Machine-learning estimates for real and hypothetical materials (not simulated directly).

- CrGeTe₃(0001) [R3̄] on KPrO₂(0001) [R3̄m]: ML-r²SCAN+rVV10 (remark: this method failed a lab check) work of separation (WoS) 0.3 J/m2
- amorphous Nb-Hf-Ta-O (cation ratio Nb:Hf:Ta = 49:41:10): ML-r²SCAN+rVV10 (remark: a learned potential made the glass) mass density ρm 6.4 g/cm^3